Rough figures, taken from calculations and perturbed at random

- 4H-SiC (P63mc), Ga on Si's site next to P on C's site: approximate HSE06 charge-neutral pair binding energy 3.7 eV
- zinc-blende GaAs, As substituting for Ga next to B at a Ga site: approximate HSE06 binding energy, neutral complex from neutral partners 0.52 eV
- wurtzite ZnO (P63mc), N at a site normally held by O immediately neighbouring the Li_Zn substitutional defect: approximate HSE06 (remark: Li_Zn probably holds its hole too weakly here) binding energy (positive if they attract) (Li_Zn(-1) + N_O(0) → Li_Zn–N_O(-1)) 0.09 eV
- wurtzite GaN, vacancy on the N site beside a Ga vacancy: approximate HSE06 (-1/-2) level measured from the valence band maximum 1.64 eV
- rhombohedral LaAlO3, one F atom in place of a host O atom directly beside a single F atom replacing O: approximate HSE06 charge-neutral pair binding energy -0.09 eV
- α-quartz SiO2, extra, interstitial F atom beside Ge at a Si site: approximate HSE06 (remark: Ge_Si–F_i can rearrange into a lower defect) 0/-1 thermodynamic level (from VBM) 1.83 eV
- monoclinic HfO2, complex of N replacing an O atom and a vacancy on the O site: approximate HSE06 (remark: the host may rearrange around N_O–v_O(+5)) transition level below conduction band (+5/+4) 4.1 eV
- GaSb (F-43m), Fe_Ga with a neighbouring V_Ga with charge -3, zinc-blende, unpaired electrons: 5: approximate r2SCAN migration barrier (in all three dimensions) 1.47 eV
- cubic Y2O3 (Ia-3), complex of silicon substituting for yttrium and zirconium at an yttrium site: approximate HSE06 energy of the -1/-2 transition above the valence band top 4.92 eV
- α-Al2O3, first-neighbour pair formed by a vacancy left by a missing O atom and C substituting for O: approximate HSE06 (remark: the host may rearrange around C_O–v_O(+8); C_O–v_O(+8) may not be converged; C_O–v_O(+6) can rearrange into a lower defect; the host may rearrange around C_O–v_O(+6); C_O–v_O(+6) may not be converged) +8/+6 thermodynamic level (from VBM) 0.13 eV
- CuAu-I ordered InGaAs2, S on As's site next to a vacancy of Ga, an ordered alloy: approximate HSE06 (remark: v_Ga can rearrange into a lower defect) binding energy (positive if they attract) (Fermi level at mid-gap) 0.82 eV
- β-Ga2O3, S replacing an O atom paired with a Ga atom at an interstitial site: approximate HSE06 (remark: S_O–Ga_i(+7) may not be converged; S_O–Ga_i(+5) may not be converged) +7/+5 level, VBM-referenced 0.56 eV
- crystalline InGaZnO4, with Ga and Zn ordered in rows, nearest-neighbour configuration of an extra O atom between lattice sites and a single H interstitial: approximate HSE06 ε(+1/-1) − E_V 1.99 eV
- rutile GeO2 (P42/mnm), V_Ge-V_O complex: approximate HSE06 (remark: the host may rearrange around v_Ge–v_O(+1); v_Ge–v_O can rearrange into a lower defect; the host may rearrange around v_Ge(-1); v_Ge can rearrange into a lower defect) fixed-charge binding energy for v_Ge(-1) + v_O(+2) → v_Ge–v_O(+1) 3.03 eV
- zinc-blende AlAs, Te on the As site next to the Al vacancy: approximate HSE06 (remark: v_Al can rearrange into a lower defect) binding energy for Te_As(+1) + v_Al(-3) → Te_As–v_Al(-2) 1.61 eV
- diamond, As on C's site next to a vacancy of C: approximate HSE06 (+1/0) level measured from the valence band maximum 0.53 eV
- monoclinic ZrO2 (P21/c), V_Zr-H_i pair: approximate HSE06 (remark: the host may rearrange around v_Zr–H_i(0)) transition level above valence band (0/-3) 2.1 eV
- periclase (MgO), 1NN complex of Ga on the Mg sublattice with the Mg monovacancy: approximate HSE06 binding energy of the neutral pair 6.4 eV
- TiO2, Ag_int(+2), rutile, unpaired electrons: 1: approximate r2SCAN (remark: The test that the top is a first-order saddle didn't settle) migration energy (along [0 0 1]) 0.53 eV
- wurtzite BeO (P63mc), interstitial H immediately neighbouring the B-on-Be substitution: approximate HSE06 energy lowering upon pairing, B_Be(+1) + H_i(+1) → B_Be–H_i(+2) -0.99 eV
- Si3N4 (P63/m), interstitially diffusing Be, q = +2, β-phase: approximate r2SCAN migration barrier (along [0 0 1]) 0.35 eV
- BN (P63/mmc), 0 state of mobile interstitial Co, hexagonal, unpaired electrons: 1: approximate r2SCAN migration barrier (within the (0 0 1) plane) 0.58 eV
- Hf0.5Zr0.5O2 in hafnia's polar orthorhombic form, with Hf and Zr in alternate (001) planes, nearest-neighbour configuration of the Ta-on-Hf substitution and a single La atom replacing Hf: approximate HSE06 binding energy for all-neutral constituents 4.28 eV
- Ag (Fm-3m), Ni migration by the vacancy mechanism, fcc, on Ag's site, paired with a vacancy of Ag: approximate r2SCAN rate-limiting migration barrier (in all three dimensions) 1.21 eV